Estimated by a model fitted to DFT

Within estimated HSE06, a Cl_i interstitial beside a Se atom occupying a N site in wurtzite GaN is found to have a complex binding energy with E_F at the conduction band's bottom of 0.57 eV.
A Zn atom occupying an In site beside a S_O substitution in bixbyite In2O3 (space group Ia-3) was studied in ML-HSE06 (remark: shallow levels aren't counted), where its charge transition level (+5/+3) below the conduction band minimum equals 1.41 eV.
Within ML-predicted HSE06, I substituting for O and B substituting for Si side by side in quartz (SiO2) (space group P3221) is found to have a binding energy with the Fermi level at mid-gap of 2.57 eV.
Te on O's site next to a vacancy of Ti in rutile (TiO2) was studied in surrogate HSE06, where its neutral complex dissociation energy equals -4.23 eV.
Within ML-predicted HSE06, the nearest-neighbour configuration of W on the Al sublattice and one H atom in an interstitial position in alpha-Al2O3 (space group R-3c) (remark: shallow levels aren't counted) is found to have a ε(-2/-3) above the valence band maximum of 8.08 eV.
C occupying one Ge site next to an interstitial F atom in zinc-blende SiGe (space group F-43m) (an ordered alloy) was studied in surrogate HSE06 (remark: shallow levels aren't counted), where its transition level above valence band (+1/-1) equals 0.53 eV.
Within ML-HSE06, interstitial La atoms carrying total charge +3 in tetragonal ZrO2 is found to have a long-range migration barrier of 2.43 eV.
Within estimated HSE06, the Zr-on-In substitution as a nearest neighbour of the Ca_In substitutional defect in crystalline InGaZnO4, with Ga and Zn ordered in rows is found to have a complex binding energy, Ca_In(0) + Zr_In(+1) → Ca_In–Zr_In(+1) of 0.2 eV.